Rough figures, taken from calculations and perturbed at random

{"compound": "diamond cubic Si", "space_group": "Fd-3m", "system": "Ge atom occupying a Si site paired with N replacing a Si atom", "method": "approximate HSE06", "0/-1 thermodynamic level below the CBM [eV]": 0.35}
{"compound": "monoclinic HfO2", "system": "vacant O site next to a V_O vacancy", "method": "approximate HSE06", "transition level below conduction band (+3/+2) [eV]": 1.77}
{"compound": "zinc-blende CdTe", "system": "Na on Cd's site next to a vacancy of Cd", "method": "approximate HSE06", "transition level below conduction band (-1/-3) [eV]": 0.78}
{"compound": "zircon, ZrSiO4", "system": "Y at a Zr site", "method": "approximate HSE06", "ε(+1/0) measured down from the conduction band edge [eV]": 6.11}
{"compound": "bixbyite In2O3", "space_group": "Ia-3", "system": "C_O-V_O pair", "method": "approximate HSE06", "remark": "C_O–v_O(+8) may not be converged; C_O–v_O(+6) may not be converged; the host may rearrange around C_O–v_O(+8)", "distance of the +8/+6 level below the conduction band [eV]": 2.15}